Estimated by a model fitted to DFT

Fm-3m SrCl2(110) on F-43m GaSb(110) was studied in ML-predicted r2SCAN+rVV10, where its work of separation equals 0.31 J/m².
Within ML-predicted r2SCAN+rVV10, orthorhombic Ir2Si (001) on perovskite YScO3 (100) (remark: this method failed a lab check: work of separation) is found to have a work of separation of 1.99 J/m².
monoclinic AlNbO4 (110) on cubic RbI (110) was studied in ML-predicted r2SCAN+rVV10, where its work of separation equals 0.58 J/m².
Within ML-predicted r2SCAN+rVV10, P4/mbm Nb3B2(100) on C2/m Ni3Sn4(001) is found to have a work of separation of 3.71 J/m².
Within ML-predicted r2SCAN+rVV10, orthorhombic ZrPtGe (001) on tetragonal Hf2Si (101) is found to have a work of separation of 3.96 J/m².
P63mc Ru7B3(11-20) on P42/mnm IrO2(110) was studied in ML-predicted r2SCAN+rVV10, where its work of separation equals 3.18 J/m².
Fm-3m Fe3Si(110) on I4/mcm Ta2B(101) was studied in ML-predicted r2SCAN+rVV10, where its work of separation equals 4.78 J/m².
monoclinic Nb2Se (100) on tetragonal InGaP2 (112) [zincblende (110)] was studied in ML-predicted r2SCAN+rVV10 (remark: this method failed a lab check: work of separation), where its work of separation equals 1.26 J/m².
Within ML-predicted r2SCAN+rVV10, Im-3m Li(110) on Fm-3m K2Se(110) (remark: this method failed a lab check: work of separation) is found to have a work of separation of 0.53 J/m².
Within ML-predicted r2SCAN+rVV10, cubic HfRu (110) on cubic YbHg (111) is found to have a work of separation of 2.57 J/m².
Within ML-predicted r2SCAN+rVV10, In(101) on TaSi2(10−11) (C40 structure) (remark: this method has passed no lab check, and failed one on pairs that react) is found to have a work of separation of 1.7 J/m².
α-Pt2Si (100) on bcc Na (100) was studied in ML-predicted r2SCAN+rVV10, where its work of separation equals 1.87 J/m².
Within ML-predicted r2SCAN+rVV10, the interface between Ni (001) and SrMoO3 (110) (remark: this method has passed no lab check, and failed one on pairs that react) is found to have a work of separation of 2.27 J/m².
Within ML-predicted r2SCAN+rVV10, Cr(110) on OsO2(101) (rutile structure) (remark: this method has passed no lab check, and failed one on pairs that react) is found to have a work of separation of 4.66 J/m².
orthorhombic SrSn (010) on orthorhombic CaNb2O4 (010) was studied in ML-predicted r2SCAN+rVV10 (remark: this method failed a lab check: work of separation), where its work of separation equals 0.82 J/m².
Within ML-predicted r2SCAN+rVV10, cubic LiBr (100) on hexagonal Si3N4 (10-10) is found to have a work of separation of 1.2 J/m².